# A fitted model's guesses for real and hypothetical materials (not simulated directly)

Ge₀.₆₈Zn₀.₂₅Si₀.₀₇O₁.₇₅ glass | ML-r²SCAN+rVV10 (remark: a learned potential made the glass) | tensile modulus 59 GPa
amorphous Ti52Zr24B15Sb9 oxynitride with 49% N | ML-r²SCAN+rVV10 (remark: a learned potential made the glass) | tensile modulus 137 GPa
amorphous Fe71Al18Sc7C4 | ML-r2SCAN (remark: a learned potential made the glass; the modulus is about 15% above a fully relaxed glass's) | tensile modulus 127 GPa
amorphous Co62P29Pb9 | ML-r2SCAN (remark: a learned potential made the glass; the modulus is about 15% above a fully relaxed glass's) | tensile modulus 127 GPa
Se₀.₅₁Te₀.₄Ge₀.₀₉ glass | ML-r²SCAN+rVV10 (remark: a learned potential made the glass) | tensile modulus 16.3 GPa
aluminum hafnium oxynitride glass (Al₀.₅Hf₀.₅O₀.₅₈₆N₀.₇₇₆) | ML-r²SCAN+rVV10 (remark: a learned potential made the glass) | tensile modulus 173 GPa
amorphous C60Ti40 at 2.632 g/cm³ | ML-r²SCAN+rVV10 (remark: a learned potential made the glass) | tensile modulus 284 GPa
Se₀.₅₇Ge₀.₁₈In₀.₁₃Pb₀.₁₂ glass | ML-r²SCAN+rVV10 (remark: a learned potential made the glass) | tensile modulus 24.0 GPa
amorphous Nb63Fe37 oxide | ML-r²SCAN+rVV10 (remark: a learned potential made the glass) | tensile modulus 74 GPa
Zn₀.₆₅Ge₀.₂₆Si₀.₀₉O₁.₃₅ glass | ML-r²SCAN+rVV10 (remark: a learned potential made the glass) | tensile modulus 82 GPa
GeSiHfOx glass (Ge:Si:Hf = 52:38:10) | ML-r²SCAN+rVV10 (remark: a learned potential made the glass) | tensile modulus 56 GPa
silicon calcium boron zirconium oxynitride glass (Si₀.₈Ca₀.₀₈B₀.₀₇Zr₀.₀₅O₁.₅₁₅N₀.₂₄₇) | ML-r²SCAN+rVV10 (remark: a learned potential made the glass) | tensile modulus 79 GPa